Calculated results with some random noise added

| Compound | System | Method | Remark | Result |
|---|---|---|---|---|
| monoclinic HfO2 | missing O atom beside a C atom occupying an O site | approximate HSE06 | C_O–v_O(+6) may not be converged | ε(+6/+4) − E_V 2.16 eV |
| alpha-Al2O3 | vacancy on the aluminum site | approximate HSE06 | v_Al can rearrange into a lower defect | ε(-1/-2) referenced to the valence band edge 2.11 eV |